bilayer V2S3 by ML-r2SCAN+rVV10 (remark: this method failed a lab check) => reversible work of separation per unit interface area 0.356 J m⁻²
bilayer Nb3SCl7 by ML-r2SCAN+rVV10 (remark: this method failed a lab check) => reversible work of separation per unit interface area 0.240 J m⁻²
bilayer Hg3AsSe4I by ML-r2SCAN+rVV10 (remark: this method failed a lab check) => reversible work of separation per unit interface area 0.314 J m⁻²
bilayer TaSe2Cl2 by ML-r2SCAN+rVV10 (remark: this method failed a lab check) => reversible work of separation per unit interface area 0.234 J m⁻²
bilayer CuNb2I by ML-r2SCAN+rVV10 (remark: this method failed a lab check) => reversible work of separation per unit interface area 0.353 J m⁻²
bilayer La2I5 by ML-r2SCAN+rVV10 (remark: this method failed a lab check) => reversible work of separation per unit interface area 0.222 J m⁻²
bilayer Nb2Te2O7F2 by ML-r2SCAN+rVV10 (remark: this method failed a lab check) => reversible work of separation per unit interface area 0.621 J m⁻²
bilayer CuTe2Br by ML-r2SCAN+rVV10 (remark: this method failed a lab check) => reversible work of separation per unit interface area 0.314 J m⁻²
bilayer CrAlS4 by ML-r2SCAN+rVV10 (remark: this method failed a lab check) => reversible work of separation per unit interface area 0.354 J m⁻²
two-layer HfNCl (bulk space group 59) by ML-r2SCAN+rVV10 (remark: this method failed a lab check) => reversible work of separation per unit interface area 0.251 J m⁻²
bilayer P2SeO6 by ML-r2SCAN+rVV10 (remark: this method failed a lab check) => reversible work of separation per unit interface area 0.266 J m⁻²
bilayer MnGa2S4 by ML-r2SCAN+rVV10 (remark: this method failed a lab check) => reversible work of separation per unit interface area 0.298 J m⁻²
bilayer Zn3P2O5(OH)4 by ML-r2SCAN+rVV10 (remark: this method failed a lab check) => reversible work of separation per unit interface area 0.330 J m⁻²
bilayer TaPtTe5 by ML-r2SCAN+rVV10 (remark: this method failed a lab check) => reversible work of separation per unit interface area 0.348 J m⁻²
bilayer IrCu2S4 by ML-r2SCAN+rVV10 (remark: this method failed a lab check) => reversible work of separation per unit interface area 0.460 J m⁻²
bilayer LaGeTe by ML-r2SCAN+rVV10 (remark: this method failed a lab check) => reversible work of separation per unit interface area 0.333 J m⁻²
bilayer BaSnF4 by ML-r2SCAN+rVV10 (remark: this method failed a lab check) => reversible work of separation per unit interface area 0.322 J m⁻²
bilayer NbOBr2 by ML-r2SCAN+rVV10 (remark: this method failed a lab check) => reversible work of separation per unit interface area 0.226 J m⁻²
bilayer SrCl2O4 by ML-r2SCAN+rVV10 (remark: this method failed a lab check) => reversible work of separation per unit interface area 0.317 J m⁻²
bilayer NbTe2Br2 by ML-r2SCAN+rVV10 (remark: this method failed a lab check) => reversible work of separation per unit interface area 0.239 J m⁻²
bilayer TaRhTe4 by ML-r2SCAN+rVV10 (remark: this method failed a lab check) => reversible work of separation per unit interface area 0.356 J m⁻²
bilayer CaGeS3 by ML-r2SCAN+rVV10 (remark: this method failed a lab check) => reversible work of separation per unit interface area 0.255 J m⁻²
bilayer SiH by ML-r2SCAN+rVV10 (remark: this method failed a lab check) => reversible work of separation per unit interface area 0.155 J m⁻²
bilayer TiNBr by ML-r2SCAN+rVV10 (remark: this method failed a lab check) => reversible work of separation per unit interface area 0.245 J m⁻²
bilayer NiS2 by ML-r2SCAN+rVV10 (remark: this method failed a lab check) => reversible work of separation per unit interface area 0.448 J m⁻²
bilayer AgS2Br by ML-r2SCAN+rVV10 (remark: this method failed a lab check) => reversible work of separation per unit interface area 0.273 J m⁻²
bilayer NbTe2 by ML-r2SCAN+rVV10 (remark: this method failed a lab check) => reversible work of separation per unit interface area 0.452 J m⁻²
bilayer Cr(OH)2 by ML-r2SCAN+rVV10 (remark: this method failed a lab check) => reversible work of separation per unit interface area 0.701 J m⁻²
bilayer Nb2Br by ML-r2SCAN+rVV10 (remark: this method failed a lab check) => reversible work of separation per unit interface area 0.388 J m⁻²
bilayer RbC3In3O3 by ML-r2SCAN+rVV10 (remark: this method failed a lab check) => reversible work of separation per unit interface area 0.343 J m⁻²
bilayer SrI2O4 by ML-r2SCAN+rVV10 (remark: this method failed a lab check) => reversible work of separation per unit interface area 0.457 J m⁻²
bilayer La2PSe2 by ML-r2SCAN+rVV10 (remark: this method failed a lab check) => reversible work of separation per unit interface area 0.307 J m⁻²